Within ML-HSE06 hybrid DFT, monoclinic Y$_2$C$_2$F in C2/c, No. 15 is found to have an estimated band gap E$_g$ of 0.00 eV.

Within ML-HSE06 hybrid DFT, monoclinic Li$_2$MnFeO$_6$ (lithium manganese iron oxide) in C2, No. 5 is found to have an estimated band gap E$_g$ of 1.58 eV.

Within ML-HSE06 hybrid DFT, BaLaMnTe4 in P21/m is found to have an estimated band gap E$_g$ of 0.00 eV.

orthorhombic Ba-Al-Bi-Ir compound Ba$_2$AlBiIr in Pmmn, No. 59 was studied in ML-HSE06 hybrid DFT, where its estimated band gap E$_g$ equals 0.00 eV.

tetragonal GdYO$_2$Te in I4mm, No. 107 was studied in ML-HSE06 hybrid DFT, where its estimated band gap E$_g$ equals 2.02 eV.

Within ML-HSE06 hybrid DFT, monoclinic K$_3$CaSi$_4$ (potassium calcium silicide) in P2$_1$/c, No. 14 is found to have an estimated band gap E$_g$ of 1.47 eV.

tetragonal Rb$_6$Ca$_6$Hf$_3$Tl$_2$Bi$_2$S$_{16}$ in P4$_2$/mcm, No. 132 was studied in ML-HSE06 hybrid DFT, where its estimated band gap E$_g$ equals 0.30 eV.

trigonal CaP$_6$N$_{12}$H$_4$ in P-3, No. 147 was studied in ML-GW (G₀W₀@r2SCAN), where its estimated band gap E$_g$ equals 7.08 eV.

Within ML-HSE06 hybrid DFT, RbTaH2F8 in P-1 is found to have an estimated band gap E$_g$ of 8.05 eV.

In5Ga5Po2Ge2Sb6 in P1 was studied in ML-HSE06 with spin-orbit coupling, where its estimated band gap E$_g$ equals 0.19 eV.

Within ML-HSE06 hybrid DFT, monoclinic YAc$_5$P$_6$ (yttrium actinium phosphide) in C2/m, No. 12 is found to have an estimated band gap E$_g$ of 0.26 eV.

Within ML-HSE06 hybrid DFT, triclinic Li$_3$Ta$_4$O$_{12}$ (lithium tantalum oxide) in P1, No. 1 is found to have an estimated band gap E$_g$ of 1.95 eV.

ScMn2B2 in I4/mmm was studied in ML-HSE06 hybrid DFT, where its estimated band gap E$_g$ equals 0.00 eV.

trigonal Nb$_2$TeCl$_2$O$_5$ in P3$_1$, No. 144 was studied in ML-DD-r2SCANH with spin-orbit coupling, where its estimated band gap E$_g$ equals 2.37 eV.

Within ML-HSEsol, orthorhombic YInN$_2$ (yttrium indium nitride) in Pna2$_1$, No. 33 is found to have an estimated band gap E$_g$ of 2.47 eV.

orthorhombic Ge$_3$H$_{10}$Mn$_2$S$_2$As$_2$ in Cmc2$_1$, No. 36 was studied in ML-HSE06 hybrid DFT, where its estimated band gap E$_g$ equals 2.70 eV.

Within ML-GW (G₀W₀@r2SCAN), triclinic BONH$_2$ in P1, No. 1 is found to have an estimated band gap E$_g$ of 8.08 eV.

tetragonal Na$_6$Li$_4$Mg$_3$Mn$_2$H$_{20}$ in I4/mmm, No. 139 was studied in ML-G0W0 with spin-orbit coupling, where its estimated band gap E$_g$ equals 3.45 eV.

Within ML-HSE06 hybrid DFT, monoclinic Y$_7$Cu$_{16}$MnO$_{32}$ (yttrium copper manganese oxide) in C2, No. 5 is found to have an estimated band gap E$_g$ of 1.63 eV.

tetragonal K$_2$CdGeTe$_4$ in I-42m, No. 121 was studied in ML-HSE06 hybrid DFT, where its estimated band gap E$_g$ equals 1.20 eV.

Within ML-HSE06 hybrid DFT, triclinic MoGeF$_4$ in P-1, No. 2 is found to have an estimated band gap E$_g$ of 3.30 eV.

Within ML-HSE06 hybrid DFT, orthorhombic Ga$_2$Te$_3$ (gallium telluride) in Pmmn, No. 59 is found to have an estimated band gap E$_g$ of 0.84 eV.

orthorhombic Li$_4$CaMo$_3$O$_{12}$ (lithium calcium molybdenum oxide) in Cmm2, No. 35 was studied in ML-HSE06 hybrid DFT, where its estimated band gap E$_g$ equals 5.22 eV.

rhombohedral Sc$_{16}$AlGe$_{15}$O$_{56}$ in R-3m, No. 166 was studied in ML-HSE06 hybrid DFT, where its estimated band gap E$_g$ equals 0.00 eV.

orthorhombic Cs$_2$SeO$_4$ in Pnma, No. 62 was studied in ML-HSE06 hybrid DFT, where its estimated band gap E$_g$ equals 6.10 eV.

Within ML-HSE06 hybrid DFT, hexagonal Ta$_5$Nb$_9$As$_3$Se$_{13}$ in P6$_3$/m, No. 176 is found to have an estimated band gap E$_g$ of 0.00 eV.

Within ML-HSE06 hybrid DFT, FeCd3In8Sn4Si16 in I-4m2 is found to have an estimated band gap E$_g$ of 0.33 eV.

Within ML-evGW0, tetragonal Gd$_6$Zn$_2$O$_6$Te$_2$Se$_3$ in I-4m2, No. 119 is found to have an estimated band gap E$_g$ of 2.84 eV.

Within ML-G0W0 with spin-orbit coupling, Li2TaNbO6 in R3 is found to have an estimated band gap E$_g$ of 5.39 eV.

monoclinic C$_4$H$_{16}$Fe$_3$N$_4$P$_4$ in C2/c, No. 15 was studied in ML-HSE06 hybrid DFT, where its estimated band gap E$_g$ equals 3.05 eV.

cubic Ca$_3$Hg$_3$Sb$_4$ (calcium mercury antimonide) in I-43d, No. 220 was studied in ML-HSE06 hybrid DFT, where its estimated band gap E$_g$ equals 0.72 eV.

trigonal Fr$_4$Sn$_4$As$_3$PCl$_{24}$ in P312, No. 149 was studied in ML-HSE06 hybrid DFT, where its estimated band gap E$_g$ equals 2.94 eV.